Properties predicted by machine learning for possibly hypothetical materials (not first-principles results)

ML-r²SCAN run on As3GaS4Sc3 in P2/m finished: estimated E_g = 0.00 eV
ML-HSE06 run on Au3Ba4F12 in Im-3 finished: estimated E_g = 0.00 eV
ML-r2SCAN+rVV10 run on Cl3Ga in Cmcm, (001)-oriented surface, from the bulk band edges finished: VBM depth below vacuum = 8.05 eV
ML-r²SCAN run on amorphous Y94Hf6 oxide (remark: a learned potential made the glass) finished: ε_s = 18.5